Machine-learning estimates, not calculations

formula; space group; case; method; remark; result
4H-SiC; P63mc; Se on Si's site next to interstitial Ni; ML-HSE06; -; complex binding energy (> 0 is attractive) for (Se_Si-Niᵢ) (q = +2) from Se_Si (q = +2) + Niᵢ (q = 0) 0.25 eV
theta-Al₂O₃; C2/m; lutetium substitutional on aluminum neighboring a vacant aluminum site; surrogate HSE06; shallow levels aren't counted; E(-1/-2) - E_VBM 1.92 eV
wurtzite GaN; P6₃mc; fluorine substitutional on nitrogen neighboring a tin substitutional on gallium; estimated HSE06; -; complex binding energy (> 0 is attractive) for Fermi energy at mid-gap -1.06 eV
bixbyite In2O3; Ia-3; Be on In's site next to a vacancy of In; estimated HSE06; -; complex binding energy (> 0 is attractive) for (Be_In-Vac_In) (q = -1) from Be_In (q = -1) + Vac_In (q = 0) 0.62 eV
hafnon (HfO₄Si); -; molybdenum substitutional on silicon neighboring the hafnium self-interstitial; estimated HSE06; -; complex binding energy (> 0 is attractive) for Fermi energy at the conduction band edge 0.85 eV
Ge-I; -; interstitial cobalt atom neighboring an interstitial hydrogen atom; ML-estimated HSE06; -; complex binding energy (> 0 is attractive) for neutral defects 1.5 eV
cubic AsB; F4̄3m; oxygen substitutional on arsenic neighboring an interstitial manganese atom; estimated HSE06; shallow levels aren't counted; E(+1/0) - E_VBM 0.47 eV
rock-salt CTi; -; gallium–vacancy pair moving on the titanium sublattice; surrogate r2SCAN; -; migration barrier 4.98 eV
HfO2; Pca21; Si migration by the interstitial mechanism, polar orthorhombic, charge +2; ML-predicted r2SCAN; -; migration barrier 1.8 eV
rutile GeO2; P42/mnm; I on O's site next to interstitial Cu; surrogate HSE06; shallow levels aren't counted; E(+3/+2) - E_VBM 1.34 eV
zinc-blende Si₀.₅Ge₀.₅; -; interstitial carbon atom neighboring an interstitial nickel atom, ordered alloy; estimated HSE06; shallow levels aren't counted; E_CBM - E(+1/0) 1.07 eV
B1 MgO; -; cadmium substitutional on magnesium neighboring a titanium substitutional on magnesium; ML-predicted HSE06; -; complex binding energy (> 0 is attractive) for Fermi energy at mid-gap 0.12 eV
CuAu-I ordered InGaAs2; P-4m2; Fe on In's site next to Zn on Ga's site, an ordered alloy; estimated HSE06; -; complex binding energy (> 0 is attractive) for (Fe_In-Zn_Ga) (q = -1) from Fe_In (q = 0) + Zn_Ga (q = -1) 0.02 eV
alpha-quartz O₂Si; -; interstitial fluorine atom neighboring an interstitial lithium atom; ML-estimated HSE06; -; complex binding energy (> 0 is attractive) for neutral defects 6.88 eV
3C-GaP; -; sodium substitutional on gallium neighboring an antimony substitutional on gallium; ML-estimated HSE06; shallow levels aren't counted; E(+1/0) - E_VBM 0.06 eV
zinc-blende CdTe; -; fluorine–vacancy pair moving on the tellurium sublattice, charge state +1; estimated r2SCAN; -; migration barrier 1.6 eV
wurtzite AlN; P6₃mc; carbon substitutional on aluminum neighboring a titanium substitutional on aluminum; ML-estimated HSE06; -; complex binding energy (> 0 is attractive) for Fermi energy at the conduction band edge 1.01 eV
InP; F-43m; Pd migration by the interstitial mechanism, zinc-blende, charge +2; ML-HSE06; -; migration barrier 0.81 eV
diamond-cubic C; -; migration of the copper interstitial, charge state +2; ML-predicted r2SCAN; -; migration barrier 0.48 eV
rock-salt CTa; -; molybdenum–vacancy pair moving on the tantalum sublattice; estimated r2SCAN; -; migration barrier 4.99 eV
zinc-blende TeZn; -; carbon substitutional on zinc neighboring a nitrogen substitutional on tellurium; ML-estimated HSE06; shallow levels aren't counted; E(+1/-1) - E_VBM 1.07 eV
β-Ga₂O₃; -; calcium substitutional on gallium neighboring a niobium substitutional on gallium; ML-HSE06; shallow levels aren't counted; E(+2/+1) - E_VBM 0.19 eV
zinc-blende AsGa; F4̄3m; iodine substitutional on arsenic neighboring a lanthanum substitutional on gallium; estimated HSE06; -; complex binding energy (> 0 is attractive) for (I_As-La_Ga) (q = +2) from I_As (q = +2) + La_Ga (q = 0) 0.19 eV
diamond cubic Si; -; calcium at a substitutional site neighboring germanium at a substitutional site; ML-predicted HSE06; -; complex binding energy (> 0 is attractive) for (Ca_Si-Ge_Si) (q = +1) from Ca_Si (q = +1) + Ge_Si (q = 0) 0.28 eV
GaInO₄Zn; P2/m; magnesium substitutional on zinc neighboring a phosphorus substitutional on indium, ordered alloy; ML-predicted HSE06; -; complex binding energy (> 0 is attractive) for Fermi energy at the conduction band edge 0.16 eV
WSe2; P63/mmc; Cu migration by the interstitial mechanism, bulk 2H, charge +1; ML-predicted HSE06; -; migration barrier 0.68 eV
Nb; Im-3m; Ga migration by the vacancy mechanism, bcc, on Nb's site, paired with a vacancy of Nb; ML-estimated r2SCAN; -; migration barrier 1.02 eV
zinc-blende SZn; -; cadmium substitutional on zinc neighboring a nitrogen substitutional on sulfur; ML-HSE06; -; complex binding energy (> 0 is attractive) for Fermi energy at the conduction band edge 0.21 eV
hexagonal La₂O₃; P3̄m1; niobium substitutional on lanthanum neighboring a selenium substitutional on oxygen; ML-predicted HSE06; shallow levels aren't counted; E(+4/+2) - E_VBM 1.47 eV
wurtzite OZn; -; aluminum substitutional on zinc neighboring an iron substitutional on zinc; ML-estimated HSE06; shallow levels aren't counted; E(+2/+1) - E_VBM 1.31 eV
ordered Hf₀.₅Zr₀.₅O₂; Pc; carbon substitutional on oxygen neighboring a germanium substitutional on hafnium, ordered alloy; ML-predicted HSE06; -; complex binding energy (> 0 is attractive) for (C_O-Ge_Hf) (q = -2) from C_O (q = -2) + Ge_Hf (q = 0) 1.3 eV
zinc-blende BN; -; carbon substitutional on nitrogen neighboring an interstitial lithium atom; ML-HSE06; -; complex binding energy (> 0 is attractive) for (C_N-Liᵢ) (q = 0) from C_N (q = -1) + Liᵢ (q = +1) 1.26 eV